Estimated by a model fitted to DFT

1. polar orthorhombic hafnium oxide (#29), Ta–Re defect pair (TaHf–ReHf): ML-predicted HSE06 (remark: shallow levels aren't counted) (4−/3−) CTL below the CBM 0.68 eV
2. HfZrO4 (Pc), Ba on Hf's site next to Zn on Zr's site, an ordered alloy: ML-estimated HSE06 (remark: shallow levels aren't counted) (−/0) CTL below the CBM 4.3 eV
3. beta-silicon nitride, Fe–Sn defect pair (Feᵢ–Sn_{Si}): estimated HSE06 (remark: shallow levels aren't counted) (+/2+) CTL below the CBM 5.18 eV
4. α-alumina (#167), O–Cl defect pair (OAl–ClO): estimated HSE06 (remark: shallow levels aren't counted) (3−/2−) CTL below the CBM 1.56 eV
5. rutile TiO2 (P42/mnm), C on O's site next to a vacancy of Ti: ML-estimated HSE06 (remark: shallow levels aren't counted) (2+/4+) CTL below the CBM 2.49 eV
6. alpha-quartz silica (#154), Si–Zr defect pair (Siᵢ–Zr_{Si}): estimated HSE06 (remark: shallow levels aren't counted) (2+/3+) CTL below the CBM 7.66 eV
7. wurtzite aluminum nitride, Mg–La defect pair (MgAl–LaAl): surrogate HSE06 (remark: shallow levels aren't counted) (0/+) CTL below the CBM 5.12 eV
8. germanium-I, Te–As defect pair (TeGe–AsGe): ML-predicted HSE06 (remark: shallow levels aren't counted) (+/2+) CTL below the CBM 0.54 eV
9. 4H-silicon carbide, Cu–Be defect pair (CuSi–BeSi): ML-HSE06 (remark: shallow levels aren't counted) (4−/3−) CTL below the CBM 0.84 eV
10. c-silicon, Mn–Te defect pair (Mnᵢ–Te_{Si}): estimated HSE06 (remark: shallow levels aren't counted) (0/+) CTL below the CBM 0.01 eV
11. zincblende gallium phosphide (#216), O–Nb defect pair (OP–NbGa): ML-predicted HSE06 (remark: shallow levels aren't counted) (−/0) CTL below the CBM 0.7 eV
12. monoclinic ZrO2 (P21/c), Ti on Zr's site next to interstitial Fe: estimated HSE06 (remark: shallow levels aren't counted) (−/0) CTL below the CBM 1.14 eV
13. ceria (CeO₂), vacancy–Be defect pair (VO–BeCe): surrogate HSE06 (remark: shallow levels aren't counted) (2−/−) CTL below the CBM 0.2 eV
14. hexagonal boron nitride, Hf–Be defect pair (HfB–BeB): surrogate HSE06 (remark: shallow levels aren't counted) (−/0) CTL below the CBM 0.66 eV
15. B1 magnesium oxide, Sn–P defect pair (SnMg–PO): ML-estimated HSE06 (remark: shallow levels aren't counted) (3+/5+) CTL below the CBM 6.09 eV
16. CaF2 (Fm-3m), Al on Ca's site next to Zn on Ca's site: ML-predicted HSE06 (remark: shallow levels aren't counted) (3−/−) CTL below the CBM 0.18 eV
17. 2H-tungsten disulfide, S–Y defect pair (Sᵢ–Y_{W}): estimated HSE06 (remark: shallow levels aren't counted) (−/0) CTL below the CBM 1.08 eV
18. wurtzite gallium nitride, interstitial vanadium atom neighboring a Li atom occupying a Ga lattice site: ML-estimated HSE06 (remark: shallow levels aren't counted) (0/+) CTL below the CBM 0.8 eV
19. ZB gallium arsenide, Zr–N defect pair (ZrGa–NAs): surrogate HSE06 (remark: shallow levels aren't counted) (0/+) CTL below the CBM 0.15 eV
20. bixbyite indium oxide (#206), Zr–Te defect pair (ZrIn–TeO): estimated HSE06 (remark: shallow levels aren't counted) (3+/5+) CTL below the CBM 2.09 eV
21. zincblende cadmium telluride, O–C defect pair (Oᵢ–C_{Cd}): ML-estimated HSE06 (remark: shallow levels aren't counted) (0/2+) CTL below the CBM 0.67 eV
22. zincblende zinc selenide (#216), Ta–F defect pair (TaZn–FSe): surrogate HSE06 (remark: shallow levels aren't counted) (0/2+) CTL below the CBM 0.75 eV